compound & space group & functional & predicted energy gap [eV] \\
\hline
PaCs3Te2Se2 & P-1 & ML-DFT-HSE06 & 1.93 \\